Properties predicted by machine learning for materials that may not exist (not first-principles results).

With ML-r2SCAN meta-GGA, we obtain for the Si(001)–MoN interface, with Te segregated at the interface an interface energy of -2.36 J/m².
Calculations on the In2AsP(110)–Rh3Te2 interface with ML-r2SCAN meta-GGA yield an interface energy of 0.22 J/m².